These calculated values have been blurred a little, so none is exact.

The entry for the AlSb0.375As0.625–Al0.3125Ga0.6875As0.8125Sb0.1875 heterointerface, pseudomorphic on InP(001) records the approximate HSE06+SOC ΔEc (Al0.3125Ga0.6875As0.8125Sb0.1875 relative to AlAs0.625Sb0.375) as 0.0 eV.
The value we adopt for the approximate r2SCAN ΔE relative to the closest pair (lowest found, q = -4, d = 4.47 Å) of C on O's site next to Sr on Hf's site in HfO2 (Pca21) is -1.06 eV.
What does approximate r2SCAN+rVV10 with HSE06 band edges give for the ΔEc (ZrCl2 relative to GaAs) of R3m ZrCl2(0001) on F-43m GaAs(100)? about 0.56 eV.
Estimated ε(+/0) − Ev for a Ca-on-Hf substitution paired with a Ti-on-Hf substitution in m-hafnium oxide (remark: the host may rearrange around Ca_Hf–Ti_Hf(+1); the host may rearrange around Ca_Hf–Ti_Hf(0)) (approximate HSE06): 0.64 eV.
The approximate r2SCAN functional places the solute-vacancy binding energy (positive when binding is favorable) for Mn migration by the vacancy mechanism in Mo (Im-3m, bcc, on Mo's site, paired with a vacancy of Mo) at 0.04 eV.
Property: complex binding energy (energy cost of separating the pair) for neutral pair from neutral constituents; system: F on S's site next to Se on S's site in 2H-MoS2 (P63/mmc) (remark: F_S–Se_S(0) has its parts in two layers); approximate HSE06 value: about 0.09 eV.
The approximate r2SCAN+rVV10 prediction for the unrelaxed work of separation W_sep of monolayer GeS on Sn(100) is 0.23 J/m².
In approximate r2SCAN, the migration energy along [1 -1 0] associated with La_i migration in monoclinic zirconia (P21/c, No. 14, monoclinic, q = +3) is about 2.84 eV.
Estimated ΔEc (InAs0.0625P0.9375 relative to InAs0.4375P0.5625) for the InP0.5625As0.4375–InP0.9375As0.0625 heterointerface, pseudomorphic on InP(001) (approximate HSE06+SOC): about 0.13 eV.
In the approximate HSE06+SOC description of the AlP0.1875As0.8125–AlAs heterointerface, pseudomorphic on GaAs(001), the ΔEc (AlAs relative to AlAs0.8125P0.1875) is about 0.05 eV.
The approximate HSE06 prediction for the migration energy along [0 1 0] of Si_i migration in orthorhombic yttrium fluoride (Pnma, No. 62, orthorhombic, q = 0) is 0.24 eV.
Approximate r2SCAN+rVV10 with HSE06 band edges ΔEc (Mo0.5W0.5S2 relative to WSe2) for the W0.5Mo0.5S2/WSe2 vdW heterojunction: about -0.4 eV.
In approximate r2SCAN, the ε(0/2-) − Ev associated with a P-on-Te substitution paired with interstitial H in sphalerite zinc telluride is 1.46 eV.
